Estimates only: a machine-learned model predicted what each named method would give, and no value below is a calculation or measurement. Some random noise has been added.

Entry for the nearest-neighbour pair of a single O vacancy and Y occupying one Al site in θ-Al2O3 (remark: all defects neutral): estimated HSE06 defect-defect binding energy = 0.14 eV.
For reference, the estimated HSE06 defect-pair binding energy (all species neutral, positive for attraction) for one Pt atom in an interstitial position adjacent to the W_i defect in GaN is 2.6 eV.
The defect-pair binding energy for the first-neighbour pair formed by the Ag-on-W substitution and one Fe atom in an interstitial position in WSe2 (P63/mmc) (remark: all defects neutral), according to estimated HSE06, is 2.9 eV.
The value we adopt for the estimated HSE06 neutral complex binding energy of a defect pair in monolayer MoSe2 with one Cl atom adsorbed on the sheet next to an added N atom on top of the layer is 0.64 eV.
Evaluating the neutral-state binding energy for the nearest-neighbour pair of substitutional Ni on the Ga site and the Ni interstitial in β-Ga2O3 with estimated HSE06 gives 1.08 eV.
In this work, the binding energy (separated minus paired, all defects neutral) for a pair of adjacent defects in 3C-SiC comprising the Cu_i defect and Ge occupying one Si site at the estimated HSE06 level is 0.30 eV.
The entry for Na occupying one Ga site and the Ag_i defect in adjacent positions in the InGaZnO4 (P2/m) lattice records the estimated HSE06 defect binding energy (pair and separate parts all uncharged, positive means bound) as about 3.6 eV.
Using estimated HSE06, we find that the pair binding energy for the nearest-neighbour pair of the V_Si defect and Li at a site normally held by Si in Si2N2O (remark: all defects neutral) is 2.42 eV.
The entry for a defect pair in GaSb with Nb substituting for Ga next to the F-on-Sb substitution records the estimated HSE06 binding energy (energy released when two neutral defects form a neutral pair) as 1.3 eV.
Method: estimated HSE06; property: neutral-pair binding energy (positive when the pair is more stable than its separate neutral parts); structure: a single Fe atom replacing Si adjacent to the V_Si defect in β-Si3N4; value: 2.9 eV.
Result for the Se monovacancy and O on the Se sublattice on neighbouring sites in WSe2 (P63/mmc) (remark: all defects neutral), estimated HSE06 level, binding energy: about 0.3 eV.
The estimated HSE06 data give the association energy (energy released on pairing, with all species neutral) for a single Si atom replacing O and an interstitial O atom in adjacent positions in the bixbyite Sc2O3 lattice as about 4.3 eV.
System: one H atom in an interstitial position adjacent to an interstitial Ni atom in zinc-blende AlAs; functional: estimated HSE06; binding energy (cost of moving the two defects far apart, all species neutral): about 1.81 eV.
According to estimated HSE06, the pair binding strength (energy by which the neutral pair lies below its separate neutral constituents) for the Te monovacancy and Sr occupying one Te site on neighbouring sites in monolayer MoTe2 equals 0.4 eV.
This section concerns a complex of As substituting for Se and substitutional H on the Se site at nearest-neighbour separation in bulk 2H-WSe2, whose pairing energy (isolated neutral defects minus neutral pair, positive if bound) in estimated HSE06 is about 0.56 eV.
With exchange and correlation described by estimated HSE06, the pair binding strength (energy by which the neutral pair lies below its separate neutral constituents) for an interstitial Ru atom as a nearest neighbour of F occupying one P site in GaP is 2.1 eV.
